{"formula": "a-Al0.6La0.4O1.5/ML WSe2", "xc": "ML-r2SCAN with hybrid band edges", "remark": "a learned potential made the glass; this method failed a lab check", "conduction-edge offset (Al0.6La0.4O1.5 relative to WSe2) [eV]": 2.4}
{"formula": "NaCuS4 (101)", "sg": "C2, monoclinic", "xc": "ML-DFT (r2SCAN)", "ionization potential [eV]": 4.9}